Calculated results with some random noise added

According to approximate HSE06, a complex of Ta at a Hf site and a N_i interstitial in monoclinic HfO2 (remark: Ta_Hf–N_i can rearrange into a lower defect) has a transition level above valence band (+3/+2) of 2.26 eV.